Estimates, from a fitted model

For each compound: ML-estimated atomic volume [Å³]; ML-estimated heat of formation [eV/atom]; ML-estimated bulk modulus [GPa]; ML-estimated Young's modulus [gigapascals]
SrAu₄Sn₂ is 22 -0.42 83 58
RbCrF₄ is 15.3 -3.1 47.6 74
CsSb₅O₇ is 19.8 -1.5 27.9 45
Ba₃In₂N₄ is 20 -0.57 70 90
Ca₃BAsO₃ is 17.0 -2.6 63 100
CsHCS₂O₄F₂ is 16.6 -1.4 12.4 16
NbHg₂S₄ is 23 -0.57 30.7 39
Nb₄CoSn is 17.3 -0.19 188 220